Within ML-r²SCAN+rVV10, the Ta(111)/ML arsenene junction is found to have an energy per unit area to separate the interface into unrelaxed slabs of 5.83 J/m².
A neutral O vacancy defect in KNa3Ru8O16 (space group Pmmn) (O-rich growth conditions) was studied in ML-r2SCAN meta-GGA, where its formation energy E_f equals 3.29 eV.
The (110) surface of CaB4O7 (space group Pmn21) (from the bulk band edges) was studied in ML-HSE06 hybrid DFT, where its ionization potential equals 8.00 eV.
Within ML-r²SCAN+U+rVV10 and HSE06, (VSe)2(C2Se4)(SeH)2·2H2O (space group P-1) is found to have a static dielectric constant ε0 of 7.2.
Within an ML model of a dielectric-dependent hybrid with spin–orbit coupling, the β-Al2O3/β-AlGa0.75In0.25O3 heterojunction, coherently strained to (010)-oriented β-Ga2O3 (remark: this method failed a lab check) is found to have a conduction-band edge of β-AlIn0.25Ga0.75O3 above that of β-Al2O3 of -1.39 eV.
Within ML-r²SCAN+rVV10, the VTe2/ML arsenene junction is found to have an energy per unit area to separate the interface into unrelaxed slabs of 0.26 J/m².
the Nb(110)–LaGaO3(120) (orthorhombic perovskite structure) interface was studied in ML-r²SCAN+rVV10 (remark: this method failed a lab check), where its ideal work of separation equals 2.36 J/m².
Zn4PS2Br (space group I-4) was studied in ML-r²SCAN+rVV10, where its estimated bandgap equals 2.30 eV.
the Al0.1875Ga0.8125As0.0625P0.9375/Al0.5625Ga0.4375As0.6875Sb0.3125 heterojunction, coherently strained to (001)-oriented In0.25Ga0.75As was studied in ML-HSE06 with spin–orbit coupling (remark: this method failed a lab check), where its conduction-band edge of Al0.5625Ga0.4375As0.6875Sb0.3125 above that of Al0.1875Ga0.8125As0.0625P0.9375 equals 0.49 eV.
Within ML-r2SCAN meta-GGA, the HfAu12Ga3(211) surface (space group Im-3m) is found to have a surface energy of 0.85 J/m².
Within ML-r2SCAN meta-GGA, NiMo2RhW4 (space group P-1) is found to have a bulk elastic modulus of 296 GPa.
Within ML-r²SCAN with HSE06's shift, amorphous Ba87Ni13 oxynitride with 79% N (remark: a learned potential made the glass; this method failed a lab check) is found to have an estimated Tauc-plot optical bandgap of 2.23 eV.
Within ML-r2SCAN meta-GGA, the Pt3TlSi(001) surface (space group P4mm) is found to have an OOH adsorption energy using the regularized-restored SCAN (r²SCAN) functional of 3.69 eV.
Ta3V3COs (space group R3m) was studied in ML-r2SCAN meta-GGA, where its elastic shear modulus equals 128 GPa.
Within ML-r²SCAN+U, InBiI3Cl3 (space group C2/c) is found to have a hole mass of 2.91 m0.
Within ML-r2SCAN meta-GGA, the Ca3Si6Ru5(110) surface (space group Pm-3m) is found to have a work function Φ of 3.58 eV.